Machine-learning estimates, not calculations

{"formula": "SiGe, ordered as zinc blende (the real alloy is random)", "case": "interstitial Ge beside C on the Si site", "xc": "estimated HSE06", "binding energy (attraction positive) for C_Si(0) + Ge_i(+2) → C_Si–Ge_i(+2) [eV]": 0.9}
{"formula": "monoclinic HfO2", "case": "1NN complex of the B_Hf substitutional defect with Na at an interstitial site", "xc": "ML-HSE06", "binding energy associated with B_Hf(-1) + Na_i(+1) → B_Hf–Na_i(0) [eV]": 1.43}
{"formula": "InGaZnO4", "sg": "P2/m", "case": "F on O's site next to Ge on Ga's site, an ordered alloy", "xc": "ML-estimated HSE06", "complex binding energy, F_O(+1) + Ge_Ga(+1) → F_O–Ge_Ga(+2) [eV]": -0.6}
{"formula": "BN", "sg": "F-43m", "case": "arsenic on the nitrogen site paired with hafnium substituting for boron", "xc": "surrogate HSE06", "remark": "shallow levels aren't counted", "ε(+2/+1) referenced to the valence band edge [eV]": 0.48}
{"formula": "α-Al2O3", "case": "substitutional Se on the O site in the first coordination shell of the C-on-O substitution", "xc": "surrogate HSE06", "binding energy (attraction positive) for C_O(+4) + Se_O(+2) → C_O–Se_O(+6) [eV]": 0.33}
{"formula": "Y3Al5O12", "case": "Zr atom at an interstitial site, q = +2, garnet", "xc": "ML-predicted r2SCAN", "hopping barrier for long-range diffusion [eV]": 1.32}
{"formula": "4H-SiC", "sg": "P63mc", "case": "P_C-V_Si complex", "xc": "ML-HSE06", "remark": "shallow levels aren't counted", "ε(-1/-2) referenced to the valence band edge [eV]": 2.39}
{"formula": "wurtzite AlN", "case": "nearest-neighbor pair of interstitial nickel and a vacancy on the nitrogen site", "xc": "ML-HSE06", "remark": "shallow levels aren't counted", "transition level below conduction band (-1/-2) [eV]": 0.37}
{"formula": "orthorhombic Si2N2O", "case": "diffusing As interstitials, q = +3", "xc": "estimated r2SCAN", "hopping barrier for long-range diffusion [eV]": 1}
{"formula": "rutile SnO2", "case": "substitutional Hf on the Sn site immediately neighbouring an interstitial H atom", "xc": "ML-HSE06", "stabilization energy of the pair in Hf_Sn(0) + H_i(+1) → Hf_Sn–H_i(+1) [eV]": 0.15}
{"formula": "C", "sg": "Fd-3m", "case": "nearest-neighbour pair of the H_i defect and substitutional Sb on the C site", "xc": "ML-HSE06", "binding energy in the neutral charge state [eV]": 2.54}
{"formula": "β-Ga2O3", "case": "Fe at an interstitial site with Si on the Ga sublattice as its nearest neighbour", "xc": "ML-predicted HSE06", "remark": "shallow levels aren't counted", "+3/+2 ionization level above the VBM [eV]": 1.81}
{"formula": "α-quartz SiO2", "case": "K on Si's site next to interstitial F", "xc": "ML-predicted HSE06", "remark": "shallow levels aren't counted", "-2/-3 level, VBM-referenced [eV]": 4.4}
{"formula": "diamond-cubic Ge", "sg": "Fd-3m", "case": "In on Ge's site next to Si on Ge's site", "xc": "ML-HSE06", "charge-conserving binding energy for In_Ge(-1) + Si_Ge(0) → In_Ge–Si_Ge(-1) [eV]": 0}
{"formula": "monoclinic ZrO2", "sg": "P21/c", "case": "Ba on Zr's site next to Y on Zr's site", "xc": "ML-predicted HSE06", "equilibrium binding energy at the conduction band's bottom [eV]": -0.25}
{"formula": "SrTiO3", "sg": "I4/mcm", "case": "interstitially diffusing In in the +1 charge state, tetragonal", "xc": "ML-r2SCAN", "kinetic barrier to long-range diffusion [eV]": 1.03}
{"formula": "La2O3", "sg": "P-3m1", "case": "vacancy-assisted As on O sites (with V_O) [+1], hexagonal", "xc": "ML-estimated HSE06", "migration enthalpy [eV]": 1.23}
{"formula": "CaF2", "sg": "Fm-3m", "case": "interstitial Cr diffusion, fluorite-type, charge +2", "xc": "ML-estimated r2SCAN", "rate-limiting migration barrier [eV]": 1.82}
{"formula": "zinc-blende BAs", "case": "O_i interstitial beside C on the As site", "xc": "estimated HSE06", "binding energy (positive if they attract) (C_As(-1) + O_i(0) → C_As–O_i(-1)) [eV]": 0.71}
{"formula": "zinc-blende GaAs", "case": "vacancy-assisted C on As sites (with V_As), q = +2", "xc": "ML-predicted r2SCAN", "migration barrier [eV]": 2.33}
{"formula": "diamond cubic Si", "sg": "Fd-3m", "case": "Au on Si's site next to Pd on Si's site", "xc": "ML-estimated HSE06", "remark": "shallow levels aren't counted", "(-1/-2) level measured from the valence band maximum [eV]": 1.08}
{"formula": "zinc-blende GaSb", "case": "interstitially diffusing P [-1]", "xc": "surrogate r2SCAN", "hopping barrier for long-range diffusion [eV]": 0.76}
{"formula": "zinc-blende GaP", "case": "Mn_Ga substitutional defect as a nearest neighbour of a single As atom replacing Ga", "xc": "estimated HSE06", "fixed-charge binding energy for As_Ga(+2) + Mn_Ga(-1) → As_Ga–Mn_Ga(+1) [eV]": 0.79}
{"formula": "MgO", "case": "P interstitial with charge +5, rock-salt", "xc": "estimated r2SCAN", "activation energy for migration [eV]": 3.27}
{"formula": "GeO2", "sg": "P3121", "case": "Mo interstitial in charge state +3, α-quartz", "xc": "surrogate r2SCAN", "kinetic barrier to long-range diffusion [eV]": 1.12}
{"formula": "HfSiO4", "sg": "I41/amd", "case": "one Mg atom in place of a host Hf atom directly beside one Sn atom in place of a host Hf atom", "xc": "ML-predicted HSE06", "remark": "shallow levels aren't counted", "transition level above valence band (+1/0) [eV]": 0.38}
{"formula": "ZnSe", "sg": "F-43m", "case": "Co migration by the interstitial mechanism, zinc-blende, charge -1", "xc": "estimated HSE06", "migration enthalpy [eV]": 0.68}
{"formula": "cubic Sc2O3", "sg": "Ia-3", "case": "B atom occupying a Sc site paired with C at an O site", "xc": "ML-HSE06", "fixed-charge binding energy (q = +4) [eV]": 3.38}
{"formula": "CuAu-type InGaAs2", "case": "P at an As site paired with the In vacancy, an ordered alloy", "xc": "estimated HSE06", "remark": "shallow levels aren't counted", "charge transition level (+1/0) below the conduction band minimum [eV]": 0.59}
{"formula": "molybdenite (MoS2)", "sg": "P63/mmc", "case": "complex of a barium atom occupying a molybdenum site and a molybdenum vacancy", "xc": "estimated HSE06", "binding energy (positive if they attract) (Fermi level at the conduction band's bottom) [eV]": 0.83}
{"formula": "bulk 2H-WS2", "case": "nearest-neighbour pair of Na substituting for W and one Nb atom in place of a host W atom", "xc": "estimated HSE06", "remark": "shallow levels aren't counted", "transition level below conduction band (-2/-3) [eV]": 0.3}
{"formula": "zinc-blende InP", "case": "Be_In-F_P pair", "xc": "ML-predicted HSE06", "binding energy with pair and constituents neutral [eV]": 1.8}